# Neural-network predictions for real and hypothetical materials (not first-principles results)

Q: What does ML-r²SCAN+rVV10 give for ZnSrZrSnO6 (F-43m)?
A: The bulk modulus B0 is 182 GPa.

Q: What does ML-r²SCAN give for a neutral Si vacancy defect in PdSi (Pnma) (Si-rich)?
A: The ΔEf is 0.71 eV.

Task: estimate the ML-r²SCAN+rVV10 result for a LaH2(111)/Ta3AlC2(0001) junction (remark: this method failed a lab check).
Answer: W_sep 2.51 J m-2

Q: What does ML-r²SCAN+rVV10 give for melt-quenched amorphous Zn31.5In8.8Al6O53.7 (remark: a learned potential made the glass)?
A: The E is 98 GPa.

Task: estimate the ML-r²SCAN+rVV10 with HSE06 band edges result for Mg2Ge(111) deposited on B6As(0001).
Answer: Ev(Mg2Ge) - Ev(B6As) 1.55 eV

Task: estimate the ML-r²SCAN+rVV10 result for Sr5Ca2Cd4Se11 (C2/c) (remark: without LO-TO splitting).
Answer: highest-frequency Γ mode without LO–TO splitting 229 cm^-1

Task: estimate the ML-r²SCAN+rVV10 result for the (001) LuMoN2 surface (Pnma).
Answer: E_surf 2.46 J m-2

Task: estimate the ML-r²SCAN with HSE06 band edges result for the ErPt2/AlAs(001) contact (remark: this method failed a lab check; 4f levels left out).
Answer: electron barrier height 0.68 eV

Task: estimate the ML-r²SCAN+D3 result for melt-quenched amorphous gallium-germanium-silicon-sulfur (19 at.% Ga, 33 at.% Ge, 5 at.% Si and 43 at.% S) (remark: a learned potential made the glass).
Answer: form. energy -0.30 eV atom⁻¹

Task: estimate the ML-r²SCAN+rVV10 result for Fe(110) on top of NiSi(111) (remark: this method failed a lab check).
Answer: W_sep 3.98 J m-2

Task: estimate the ML-r²SCAN result for Y2Zn3Ge (Pmm2).
Answer: predicted band gap Eg 0.00 eV

Q: What does ML-r²SCAN give for niobium in titanium at 650 K?
A: The grain boundary segregation free energy is -0.26 eV.